ML-r2SCAN with HSE06 band edges gives Ni on Cu's site in Sc3CuAsSe7 (P-1) (remark: further charges may be stable) a (-1/0) level relative to the valence band maximum of 0.97 eV.
an ML model of a dielectric-dependent hybrid with spin–orbit coupling predicts that KTaO3/BaZrxTi1−xO3 (x = 0.5) (substrate: YInO3(001)) (remark: this method failed a lab check) has a conduction-band edge of BaZr0.5Ti0.5O3 above that of KTaO3 of 0.43 eV.
ML-DFT (r2SCAN) predicts that Ti3Mn3Sb4P2W6 (P-31c) has a ħω_p of 1.97 eV.
ML-DFT (r2SCAN) gives Hg5Nb3O12(0 1 1) (P21/c) a surface energy per unit area of 0.56 J/m2.
ML-DFT (r2SCAN) gives Ag3Te2B (Immm) a ħω_p of 1.99 eV.
ML-r2SCAN+rVV10 with HSE06 band edges predicts that the single-layer Sb2Te3/Re(0001) interface (remark: this method failed a lab check) has an n-type barrier height of -0.36 eV.
ML-r2SCAN+rVV10 predicts that Ni3SnSbAs3 (Cmcm) has a G of 51 GPa.
an ML model of a dielectric-dependent hybrid with spin–orbit coupling predicts that KTaxSb1−xO3 (x = 0.5)/BaxSr1−xTiO3 (x = 0.5) (substrate: PbSn0.5Ti0.5O3(001)) (remark: this method failed a lab check) has a conduction-band edge of Ba0.5Sr0.5TiO3 above that of KTa0.5Sb0.5O3 of -1.10 eV.
ML-r2SCAN+U gives K2MoI4O14 (C2/m) a CBM effective mass of 3.2 m_e.
an ML model of a learned potential predicts that amorphous Si89Ta7Ti4 oxynitride with 36% N has a dens. of 3.05 g/cc.
ML-r2SCAN+rVV10 predicts that cubic RbHgF3(100)/cubic MgSe2(100) (remark: this method failed a lab check) has an interfacial work of separation of 1.46 J/m2.
ML-DFT (r2SCAN) predicts that a neutral vacancy on the N sublattice in Be3SbN (Pm-3m) (under nitrogen-rich conditions) has a formation energy E_f of 3.84 eV.
ML-r2SCAN with hybrid band edges gives an a-Ga0.9P0.1O1.6/GaP stack (remark: a learned potential made the glass; this method failed a lab check) a conduction-band edge of Ga0.9P0.1O1.6 above that of GaP of -0.11 eV.
ML-r2SCAN with HSE06's shift predicts that Si30.6Sr4.2O65.3 glass (remark: a learned potential made the glass; this method failed a lab check) has a predicted optical band gap Eg from the Tauc plot of 6.89 eV.
ML-DFT (r2SCAN) gives a neutral vacancy on the Hf sublattice in Hf3Co8Ag (R3m) (under hafnium-rich conditions) a formation energy E_f of 2.60 eV.
ML-r2SCAN+rVV10 predicts that In2HfF5Cl (I4mm) has an enthalpy of formation of -2.89 eV/atom.
ML-DFT (r2SCAN) predicts that amorphous Si80Sc15Y5 oxide (remark: a learned potential made the glass) has a formation energy of -3.05 eV/atom.
ML-r2SCAN+rVV10 with HSE06 band edges gives C2/m Al2O3(100) on P43212 ZnP2(001) a valence-band edge of Al2O3 above that of ZnP2 of -2.90 eV.
ML-DFT (r2SCAN) gives HfLu on amorphous Al2O3 with 4.5 O/nm² between them (remark: a learned potential made the glass; this method failed a lab check) a Φm,eff of 3.33 eV.
ML-DFT (r2SCAN) gives Si16.3B12Ta3.5Al3.5O64.7 glass (remark: a learned potential made the glass) an εs of 4.64.
ML-r2SCAN with HSE06 band edges gives a NbRh/GaN(10-10) Schottky contact (remark: this method failed a lab check) an n-type barrier height of 0.80 eV.
ML-r2SCAN with HSE06 band edges gives a Pd-on-O substitution in yttrium pentaphosphate (C2/c) (remark: further charges may be stable) a (-1/0) level relative to the valence band maximum of 4.32 eV.
ML-DFT (r2SCAN) gives CsCu2Sb (C2/m) a predicted Eg of 0.00 eV.
ML-r2SCAN+rVV10 predicts that LuAuS2 (P3121) has a predicted Eg of 1.95 eV.
ML-DFT (r2SCAN) gives ordered Cs1.5Na0.5HfO3 (P-6) (evaluated at temperature T = 300 K) a monoisotopic lattice thermal conductivity of 2.51 W/m·K.
ML-DFT (r2SCAN) gives a neutral O vacancy in Sr2CaCu4O8 (Cmmm) (O-rich) a formation energy E_f of 1.18 eV.
ML-r2SCAN+rVV10 predicts that cubic HfN(100)/monoclinic InGa3N4(010) [wurtzite (11-20)] (remark: this method failed a lab check) has an interfacial work of separation of 2.55 J/m2.
ML-r2SCAN with HSE06 band edges predicts that interstitial Gd in Gd3ScO6 (Cmc21) (in the growth that favours it most) (remark: further charges may be stable) has a formation energy (EF = Eg/2) of 0.51 eV.
ML-r2SCAN+rVV10 predicts that Al29Zr9.2O61.8 glass (remark: a learned potential made the glass) has a Young's modulus of 152 GPa.
ML-hybrid DFT (HSE06) predicts that gadolinium tungstate(1 0 0) (Ia-3d) (from the bulk band edges) has an ionization potential (IP) of 9.49 eV.
ML-DFT (r2SCAN) gives HfGe2 on O-terminated diamond(110) an interfacial energy of -3.22 J/m2.
ML-r2SCAN and r2SCAN+rVV10 gives Tl2CuCdScTe4 (P21) a static dielectric constant κ of 22.6.